Estimates, from a fitted model

For each compound: ML-estimated melting point [kelvin]; ML-estimated Debye characteristic temperature [K]
In2PdBrS3: 1037 194
Pt(SO3)2: 592 223
GaC: 1459 537
Ca3Pb (Fm-3m): 1391 219
Tb4CuCd: 1064 191
LuN2: 1954 406
Cu0.99Au0.01: 1327 339
Ag4Ga3In5S14: 1188 230
CsHgSb (P6_3/mmc): 757 131
CaIr: 1626 231
Cs3CeBr6: 984 118
In4Cl7: 512 147
EuS3 (Pm-3m): 1216 255
Rb3TbI6: 933 105
Rb3FeI5: 726 113
OsPt5: 1808 256
Na17Sn4: 773 220
Hf0.03Nb0.97Si2: 2211 676
Sm2Zn (I4/mcm): 1041 194
EuBS3: 1224 273
Sr2HCl5: 771 230
Dy26Rh8Pb9 (P4/mbm): 1428 180
Rb3Li2PdS3F19: 522 211
SrAl2(GeO4)2: 1833 428
Ag2HgSiS4: 1131 208
LuCoIr2: 1896 220
Rb3LiGd3Nb3O14: 1713 368
LiCaCl3: 818 295
Ge0.78Sn0.22: 807 305
Sb3Cu: 688 219
Cl3In: 681 166
NiIrPb: 1248 201